These notes report only estimates from a machine-learned model of what the named methods would give, not calculations or measurements. Some random noise has been added.

The pair binding energy for the Bi-on-S substitution as a nearest neighbour of interstitial Cr in bulk 2H-WS2 (remark: all defects neutral), according to ML-estimated HSE06, is 0.7 eV.
The table lists the ML-estimated HSE06 defect-defect binding energy for the 1NN complex of the Si_Mo substitutional defect with a single Zr atom replacing Mo in MoS2 (P63/mmc) (remark: all defects neutral) as about 0.03 eV.
Within ML-estimated HSE06, the binding energy (drop in energy from two distant neutral defects to one neutral pair) for germanium containing substitutional Ba on the Ge site and a single F interstitial as nearest neighbours comes to 1.5 eV.
Result for the InSb3V cluster in Si (Fd-3m), ML-estimated HSE06 level, full dissociation energy (cost of separating the cluster into a vacancy and individual dopants, all neutral): 6.2 eV.
ML-estimated r2SCAN bulk-to-interface transfer energy (dopant energy at the best interface site minus that in the semiconductor) for the Al interstitial where Mo2N meets Ge(001) (remark: an idealized interface): -1.7 eV.
For the bulk-to-interface segregation energy of Bi substituting for Si at the interface that Si(111) forms with Gd5Si3 (remark: an idealized interface), ML-estimated r2SCAN yields -2.3 eV.
We report the ML-estimated r2SCAN segregation energy (negative when the best interface site is more stable than a site inside the semiconductor) for the Se-on-Ge substitution at the interface of HfGe2 on Ge(001) (remark: an idealized interface) as -4.0 eV.
The ML-estimated r2SCAN+rVV10 functional places the work of adhesion (energy per area to part the interface into relaxed surfaces, leaving the impurity where the energy is lower) for Ti(0001) on rhombohedral trifluoride-type AlF3(10-10) with Cr at a dose of 5.0e14 cm^-2 trapped beneath the film (remark: this method failed a lab check: a work of adhesion's change between two substrates) at 1.4 J/m².
With ML-estimated HSE06, the binding energy for a pair of adjacent defects in quartz-type GeO2 comprising substitutional H on the O site and an extra Ta atom between lattice sites (remark: all defects neutral) is about 0.9 eV.
